compound  theory  energy per unit interface area [J m-2]
Cd/GaP(100) contact  ML-r2SCAN meta-GGA  0.70
Ir2Si/SiGe(100) contact  ML-r2SCAN meta-GGA  0.20
Nb3Te on O-terminated diamond(110)  ML-r2SCAN meta-GGA  -3.05
ScRu/Cd2SeTe(001) contact  ML-r2SCAN meta-GGA  -0.67
VRh on c-BN(110)  ML-r2SCAN meta-GGA  3.41
Pt3Pb/InAlP2(001) contact  ML-r2SCAN meta-GGA  -0.55
LaSi2/α-Ga2O3(0001) contact  ML-r2SCAN meta-GGA  -3.54
La5Si3 on GaN(000-1)  ML-r2SCAN meta-GGA  0.30
Zr3Cu4Si2 on AlP(001)  ML-r2SCAN meta-GGA  0.46
ZrPt3/AlGaAs2(110) contact  ML-r2SCAN meta-GGA  0.80
NiGa/Cd2SeTe(001) contact  ML-r2SCAN meta-GGA  0.93
Pt2Si on ZnSe(110)  ML-r2SCAN meta-GGA  1.25